# Neural-network predictions for known or invented materials (not first-principles results)

With ML-r2SCAN+rVV10, we obtain for Rb2SnTe4Th (Pnma) a predicted band gap of 1.37 eV. Calculations on the Cu4P3Zr2(100) surface (Fmmm) with ML-r²SCAN yield an E_surf of 1.20 J/m2. With ML-r2SCAN+rVV10 with HSE06 band edges, we obtain for ML PdS2/CoSi2(111) (remark: this method failed a lab check) an E_c − E_F at the interface of 0.76 eV. Calculations on Co4NiTi (F-43m) with ML-r²SCAN yield an enthalpy of formation of -0.11 eV/atom.